Properties predicted by machine learning for materials that may not exist (not first-principles results)

amorphous Ge$_{0.77}$Ta$_{0.23}$O$_{2.115}$
functional: ML-r²SCAN+rVV10
remark: a learned potential made the glass
energy of formation ΔE$_f$: -2.06 eV per atom

Ag$_4$SiO$_4$ (silver orthosilicate) (P4$_2$/n, No. 86), P at the Si position
functional: ML-r²SCAN with HSE06 band edges
remark: further charges may be stable
(0/+) charge transition level above the VBM: 1.72 eV

Sr5B2As2 (Cmce)
functional: ML-r²SCAN+rVV10
predicted electronic band gap: 0.00 eV

(010)-oriented AmMnO$_3$ surface (Pnma, No. 62)
functional: ML-RPBE
adsorption energy of OH calculated with the RPBE functional: -0.07 eV

film of tetragonal BaSrTi$_2$O$_6$ (100) [perovskite (110)] on orthorhombic AgCuS (010)
functional: ML-r²SCAN+rVV10
remark: this method failed a lab check
ideal work of separation (W$_{sep}$): 0.75 J/m²

CuZn (110)/LaInO$_3$ (001)
functional: ML-r²SCAN+rVV10 with HSE06 band edges
electron Schottky barrier: 1.60 eV

cubic MgAu (111) on tetragonal CdZnTe$_2$ (100) [zincblende (110)]
functional: ML-r²SCAN+rVV10 with HSE06 band edges
remark: this method failed a lab check
electron Schottky barrier: 0.78 eV

ScOsO$_4$ (P2$_1$/c, No. 14), neutral Os vacancy, μ_Os at the Os-rich limit
functional: ML-r2SCAN
E$_{form}$: 6.13 eV